ML-DFT-r2SCAN gives a-Ta0.73Ni0.17Al0.1 (remark: a learned potential made the glass; the modulus is about 15% above a fully relaxed glass's) a Young modulus of 146 GPa. ML-r2SCAN+rVV10 predicts that the (Ga_N + N_Ga) defect complex in GaN in F-43m (charge: 0) has a total energy change on exchanging the positions of two nearby atoms of 14.0 eV.